Neural-network predictions (not calculations):

According to ML-r²SCAN+rVV10 with HSE06 band edges, Tl (0001) deposited on BN (0001) (layered boron nitride structure) has an n-type Schottky barrier of 2.32 eV. At the ML-r²SCAN+rVV10 with HSE06 band edges level, Ta (110) deposited on La2O3 (0001) (A-type sesquioxide type) shows an n-type Schottky barrier of 1.10 eV. According to ML-r²SCAN+rVV10 with HSE06 band edges, RuAl (110) deposited on CaTiO3 (100) (orthorhombic perovskite type) has an n-type Schottky barrier of 0.19 eV. According to ML-r²SCAN+rVV10 with HSE06 band edges, Ni (111) deposited on TiO2-terminated BaTiO3 (001) (cubic perovskite type) has an n-type Schottky barrier of 0.14 eV. According to ML-r²SCAN+rVV10 with HSE06 band edges, Tl (0001) deposited on BP (110) (zinc blende type) has an n-type Schottky barrier of 1.23 eV. According to ML-r²SCAN+rVV10 with HSE06 band edges, Pt3Sn (111) deposited on ZrO2 (110) (polar orthorhombic hafnia structure) has an n-type Schottky barrier of 2.69 eV. At the ML-r²SCAN+rVV10 with HSE06 band edges level, Pb (111) deposited on LiYF4 (101) (scheelite type) shows an n-type Schottky barrier of 3.83 eV. According to ML-r²SCAN+rVV10 with HSE06 band edges, Bi (0001) deposited on AlF3 (01−12) (rhombohedral trifluoride type) has an n-type Schottky barrier of 1.71 eV.